Neural-network predictions for real and hypothetical materials:

Within ML-r2SCAN with HSE06 band edges, aluminum-site magnesium in BaAl(BO3)F2 (space group P-62c) (in the growth regime where the defect forms most readily) (remark: further charges may be stable) is found to have a defect formation energy ΔHD,q (q = 0, EF = EV) of 2.04 eV.
Within ML-r2SCAN+rVV10 with HSE06 band edges, a cadmium antisite on the manganese site in CaCdMn2Te4 (space group I-42m) (in the growth regime where the defect forms most readily) (remark: further charges may be stable) is found to have a defect formation energy ΔHD,q (q = 0, EF = EV) of -0.01 eV.
Within ML-r2SCAN with HSE06 band edges, zinc-site aluminum in ZnF2 (space group P42/mnm) (in the growth regime where the defect forms most readily) (remark: further charges may be stable) is found to have a defect formation energy ΔHD,q (q = 0, EF = EV) of 1.61 eV.
Aluminum-site copper in ordered AlSb0.5P0.5 (space group I-42d) (in the growth regime where the defect forms most readily) was studied in ML-r2SCAN+rVV10 with HSE06 band edges (remark: further charges may be stable), where its defect formation energy ΔHD,q (q = 0, EF = EV) equals 2.05 eV.
Selenium-site nitrogen in Ag2SiSe3 (space group P21/c) (in the growth regime where the defect forms most readily) was studied in ML-r2SCAN with HSE06 band edges (remark: further charges may be stable), where its defect formation energy ΔHD,q (q = 0, EF = EV) equals 2.67 eV.
Within ML-r2SCAN with HSE06 band edges, gallium-site promethium in Ga2O3 (space group C2/m) (in the growth regime where the defect forms most readily) (remark: further charges may be stable) is found to have a defect formation energy ΔHD,q (q = 0, EF = EV) of 1.95 eV.
Within ML-r2SCAN+rVV10 with HSE06 band edges, aluminum-site lead in Al2Te2S (space group R-3m) (in the growth regime where the defect forms most readily) (remark: further charges may be stable) is found to have a defect formation energy ΔHD,q (q = 0, EF = EV) of 1.17 eV.
Within ML-r2SCAN with HSE06 band edges, Ta on Zn's site in Zn2BeO4 (space group Cmmm) (in the growth that favours it most) (remark: further charges may be stable) is found to have a defect formation energy ΔHD,q (q = 0, EF = EV) of 3.50 eV.
Within ML-r2SCAN+rVV10 with HSE06 band edges, a gallium vacancy in ordered Ga0.5Al0.5N (space group R3m) (in the growth regime where the defect forms most readily) (remark: further charges may be stable) is found to have a defect formation energy ΔHD,q (q = 0, EF = EV) of 7.53 eV.
Within ML-r2SCAN+rVV10 with HSE06 band edges, sulfur-site nitrogen in ZnS (space group P63mc) (in the growth regime where the defect forms most readily) (remark: further charges may be stable) is found to have a defect formation energy ΔHD,q (q = 0, EF = EV) of 2.76 eV.
Cl on O's site in Cd2ZnO3 (space group Imm2) (in the growth that favours it most) was studied in ML-r2SCAN with HSE06 band edges (remark: further charges may be stable), where its defect formation energy ΔHD,q (q = 0, EF = EV) equals -0.07 eV.
Within ML-r2SCAN with HSE06 band edges, Ag on Mg's site in AgMg2AlTe4 (space group I-42m) (in the growth that favours it most) (remark: further charges may be stable) is found to have a defect formation energy ΔHD,q (q = 0, EF = EV) of 0.73 eV.
A lithium interstitial in Cu2BeSiS4 (space group Pc) (in the growth regime where the defect forms most readily) was studied in ML-r2SCAN with HSE06 band edges (remark: further charges may be stable), where its defect formation energy ΔHD,q (q = 0, EF = EV) equals 3.00 eV.
Within ML-r2SCAN with HSE06 band edges, oxygen-site nitrogen in Sr3Al3Ge2SbO14 (space group P321) (in the growth regime where the defect forms most readily) (remark: further charges may be stable) is found to have a defect formation energy ΔHD,q (q = 0, EF = EV) of 3.54 eV.
Within ML-r2SCAN with HSE06 band edges, a strontium antisite on the zinc site in SrZnO2 (space group P3121) (in the growth regime where the defect forms most readily) (remark: further charges may be stable) is found to have a defect formation energy ΔHD,q (q = 0, EF = EV) of 1.83 eV.
Within ML-r2SCAN with HSE06 band edges, sulfur-site bromine in NdPS (space group Pnma) (in the growth regime where the defect forms most readily) (remark: further charges may be stable) is found to have a defect formation energy ΔHD,q (q = 0, EF = EV) of 0.20 eV.